La4IrO7 (space group R-3c) / ML-r2SCAN / bulk modulus: 135 GPa